Surrogate-model predictions

With estimated r2SCAN+rVV10, we obtain for cubic Tl₂PtCl₆(100) with a rhombohedral KSmS₂(0001) overlayer an interface separation energy of 0.57 J/m2.
With estimated r2SCAN+rVV10, we obtain for Pmmn RuB2(100) on Fm-3m Al(111) an interface separation energy of 2.87 J/m2.